compound	space group	case	functional	surface energy [J m-2]
monoclinic AlCu$_2$O$_6$Sb (100)	P2$_1$/c	-	ML-r²SCAN	1.38
monoclinic Cr$_3$O$_{12}$Sm$_5$ (10-1)	P2$_1$/m	-	ML-r²SCAN+U	1.52
monoclinic Al$_5$Co$_4$NNi$_3$Ti$_3$ (011)	Pm	-	ML-r²SCAN	2.25
triclinic Cs$_6$K$_2$MoO$_5$Zr$_2$ (100)	P-1	-	ML-r²SCAN+rVV10	0.16
monoclinic SbSn$_4$ (51-2)	C2/m	-	ML-r²SCAN	0.42
Zn2(SeO3)F2	Pnma	(001) surface	ML-r²SCAN	0.54
orthorhombic Al$_6$Fe$_6$Nd (110)	Immm	-	ML-r²SCAN	1.90
tetragonal Cd$_3$P$_2$S$_2$Si (001)	P-4m2	-	ML-r²SCAN+rVV10	0.76